# Machine-learning estimates for possibly hypothetical materials

Formula; Functional; Remark; Metal gate effective work function [eV]
Si3Au on amorphous ZrO2; ML-DFT (r2SCAN); "a learned potential made the glass; this method failed a lab check"; 3.86
largely disordered Be3Hf on amorphous ZrO2; ML-DFT (r2SCAN); "a learned potential made the glass; this method failed a lab check"; 3.64
MgSn on amorphous HfO2; ML-DFT (r2SCAN); "a learned potential made the glass; this method failed a lab check"; 3.39
crystalline Au3Ni on a-ZrO2; ML-DFT (r2SCAN); "a learned potential made the glass; this method failed a lab check"; 4.83
TaV on a-HfO2; ML-DFT (r2SCAN); "a learned potential made the glass; this method failed a lab check"; 3.76
W3Fe on a-ZrO2; ML-DFT (r2SCAN); "a learned potential made the glass; this method failed a lab check"; 4.09
crystalline Ru3Hf on a-HfO2, with 4.5 interfacial O atoms per nm²; ML-DFT (r2SCAN); "a learned potential made the glass; this method failed a lab check"; 4.43
Cu3Bi on amorphous SiO2; ML-DFT (r2SCAN); "a learned potential made the glass; this method failed a lab check"; 4.12
Mo3Be on a-HfO2; ML-DFT (r2SCAN); "a learned potential made the glass; this method failed a lab check"; 3.84
Ca3Ta on a-ZrO2; ML-DFT (r2SCAN); "a learned potential made the glass; this method failed a lab check"; 3.54
crystalline NiW on a-HfO2, with 2 interfacial O atoms per nm²; ML-DFT (r2SCAN); "a learned potential made the glass; this method failed a lab check"; 4.36
crystalline Nb3W on a-HfO2, with 2 interfacial O atoms per nm²; ML-DFT (r2SCAN); "a learned potential made the glass; this method failed a lab check"; 3.86
Ti on a-HfSiO4, with 7 interfacial O atoms per nm²; ML-DFT (r2SCAN); "a learned potential made the glass; this method failed a lab check"; 4.09
Ba3Al on a-Al2O3, with 7 interfacial O atoms per nm²; ML-DFT (r2SCAN); "a learned potential made the glass; this method failed a lab check"; 3.18
crystalline Zr3TaN4 on a-ZrO2; ML-DFT (r2SCAN); "a learned potential made the glass; this method failed a lab check"; 3.73
crystalline W3TaC4 on a-ZrO2; ML-DFT (r2SCAN); "a learned potential made the glass; this method failed a lab check"; 4.04
Ta3Ga on a-ZrO2; ML-DFT (r2SCAN); "a learned potential made the glass; this method failed a lab check"; 3.99
crystalline NiGa on a-ZrO2; ML-DFT (r2SCAN); "a learned potential made the glass; this method failed a lab check"; 4.14
Zr3Ti on a-HfO2; ML-DFT (r2SCAN); "a learned potential made the glass; this method failed a lab check"; 3.54
Tc3Ta on amorphous ZrO2 with 4.5 O/nm² between them; ML-DFT (r2SCAN); "a learned potential made the glass; this method failed a lab check"; 4.34
crystalline MgMo on a-HfO2; ML-DFT (r2SCAN); "a learned potential made the glass; this method failed a lab check"; 3.52
crystalline Pt3Al on a-SiO2; ML-DFT (r2SCAN); "a learned potential made the glass; this method failed a lab check"; 5.02
crystalline Mo3Ni on a-Al2O3, with 4.5 interfacial O atoms per nm²; ML-DFT (r2SCAN); "a learned potential made the glass; this method failed a lab check"; 4.60
crystalline Ir3Ru on a-ZrO2; ML-DFT (r2SCAN); "a learned potential made the glass; this method failed a lab check"; 4.91